Properties predicted by machine learning (not calculations):

ML-r²SCAN+rVV10 with HSE06 band edges run on Bi(01-12)/single-layer h-BN contact (remark: this method failed a lab check) finished: n-type barrier height = 2.9 eV
ML-r²SCAN+rVV10 with HSE06 band edges run on NbN(100)/single-layer phosphorene contact (remark: this method failed a lab check) finished: n-type barrier height = 0.2 eV
ML-r²SCAN+rVV10 with HSE06 band edges run on monolayer Sb2Te3 on TiTe2 (remark: this method failed a lab check) finished: n-type barrier height = 0.4 eV
ML-r²SCAN+rVV10 with HSE06 band edges run on monolayer MoSi2N4 on RuAl(110) (remark: this method failed a lab check) finished: n-type barrier height = 0.6 eV
ML-r²SCAN+rVV10 with HSE06 band edges run on Au(110)/single-layer MoTe2 contact (remark: this method failed a lab check) finished: n-type barrier height = 0.5 eV
ML-r²SCAN+rVV10 with HSE06 band edges run on NiTe2/single-layer WSSe (Se side down) contact (remark: this method failed a lab check) finished: n-type barrier height = 1.2 eV
ML-r²SCAN+rVV10 with HSE06 band edges run on Ga(010)/single-layer PdS2 contact (remark: this method failed a lab check) finished: n-type barrier height = 0.6 eV
ML-r²SCAN+rVV10 with HSE06 band edges run on monolayer ZrSe3 on VN(100) (remark: this method failed a lab check) finished: n-type barrier height = 0.4 eV
ML-r²SCAN+rVV10 with HSE06 band edges run on monolayer PdS2 on Ta2Se (remark: this method failed a lab check) finished: n-type barrier height = 0.4 eV
ML-r²SCAN+rVV10 with HSE06 band edges run on Bi(0001)/single-layer GeSe contact (remark: this method failed a lab check) finished: n-type barrier height = 1.0 eV
ML-r²SCAN+rVV10 with HSE06 band edges run on Pd(110)/single-layer GaSe contact (remark: this method failed a lab check) finished: n-type barrier height = 1.2 eV
ML-r²SCAN+rVV10 with HSE06 band edges run on Al(110)/single-layer MoTe2 contact (remark: this method failed a lab check) finished: n-type barrier height = 0.4 eV
ML-r²SCAN+rVV10 with HSE06 band edges run on Pt(100)/single-layer MoSi2N4 contact (remark: this method failed a lab check) finished: n-type barrier height = 1.3 eV
ML-r²SCAN+rVV10 with HSE06 band edges run on As(01-12)/single-layer α-In2Se3 (tetrahedral In down) contact (remark: this method failed a lab check) finished: n-type barrier height = 0.5 eV
ML-r²SCAN+rVV10 with HSE06 band edges run on monolayer α-In2Se3 (octahedral In down) on Ti3C2Cl2 (remark: this method failed a lab check) finished: n-type barrier height = -0.2 eV
ML-r²SCAN+rVV10 with HSE06 band edges run on IrO2(110)/single-layer BiOI contact (remark: this method failed a lab check) finished: n-type barrier height = 0.0 eV
ML-r²SCAN+rVV10 with HSE06 band edges run on Ni(100)/single-layer MoSe2 contact (remark: this method failed a lab check) finished: n-type barrier height = 0.8 eV
ML-r²SCAN+rVV10 with HSE06 band edges run on monolayer GaS on TaN(100) (remark: this method failed a lab check) finished: n-type barrier height = 0.7 eV
ML-r²SCAN+rVV10 with HSE06 band edges run on monolayer BiOI on TaN(110) (remark: this method failed a lab check) finished: n-type barrier height = -0.7 eV
ML-r²SCAN+rVV10 with HSE06 band edges run on RuAl(110)/single-layer HfS2 contact (remark: this method failed a lab check) finished: n-type barrier height = 0.5 eV
ML-r²SCAN+rVV10 with HSE06 band edges run on monolayer PbI2 on PdTe2 (remark: this method failed a lab check) finished: n-type barrier height = 0.5 eV
ML-r²SCAN+rVV10 with HSE06 band edges run on TaS2/single-layer GeS contact (remark: this method failed a lab check) finished: n-type barrier height = 2.2 eV
ML-r²SCAN+rVV10 with HSE06 band edges run on Pb(100)/single-layer Bi2Te3 contact (remark: this method failed a lab check) finished: n-type barrier height = -0.7 eV
ML-r²SCAN+rVV10 with HSE06 band edges run on TaN(100)/single-layer WSi2N4 contact (remark: this method failed a lab check) finished: n-type barrier height = 0.1 eV